Estimates, from a fitted model

# ML-estimated band gap [electron volts]; ML-estimated Young's modulus E [gigapascals]; ML-estimated bulk modulus [GPa]; ML-estimated linear coefficient of thermal expansion [10⁻⁶/K]; ML-estimated low-frequency dielectric constant
RbSnCl₁.₄₇Br₁.₅₃ is 2.7, 20, 16.6, 29.3, 17
Sr₀.₂₃Pb₀.₇₇S is 1.3, 72, 53, 19.4, 75
Sr₁.₈Zn₀.₂Sb₂O₇ is 4.1, 190, 149, 9.9, 14
AlTa(SO₄)₂ is 4.5, 80, 40.9, 13.1, 11
In1.95Cu0.31S2.69 is 1.5, 61, 62, 11.3, 13
Rb9Y2Zn3Cl21 is 6.1, 23, 19.0, 32.0, 6.7
Lu0.1Ce0.9PO4 is 4.2, 150, 125, 8.0, 10
SiS₁.₇Se₀.₃ is 3.0, 22, 15.4, 13.7, 5.6
Rb₀.₁K₀.₉B₅HgO₉ is 3.3, 59, 42.7, 17.0, 6.3
Bi₂S₀.₃Se₂.₇ [No. 166] is 0.36, 52, 42.9, 15.4, 90
Li₃LaZnH₄O₆ is 5.2, 73, 53, 15.0, 10
Na₂Hg₃(SiSe₄)₂ is 2.3, 30, 27.3, 15.5, 14
Ba₀.₉₉₉Eu₀.₀₀₁IF is 5.6, 39, 35.5, 26.1, 9
Nb0.3Bi1.7Se3 is 0.40, 51, 44.4, 14.6, 90
Rb2CdBr4 is 4.1, 17, 13.7, 31.8, 6.5
KInSnS₁.₆Se₂.₄ is 2.2, 25, 18.4, 18.2, 9